Surrogate-model predictions for real and hypothetical materials

ZrCo2Ga3 (space group P6_3/mmc) was studied in ML-r2SCAN meta-GGA, where its second-order elastic constant C12 equals 95 GPa.
Within ML-r2SCAN meta-GGA, Ti6Al2N (space group Fm-3m) is found to have an imaginary part of the dielectric constant at a wavelength of 633 nm of 19.1.
TiFe6Co (space group I4/mmm) was studied in ML-r2SCAN meta-GGA, where its ε″ (interband, 1 eV) equals 38.0.
Within ML-r2SCAN meta-GGA, Y4MnOS6 (space group P6_3mc) is found to have a mean energy of the longitudinal polar phonons of 38.3 meV.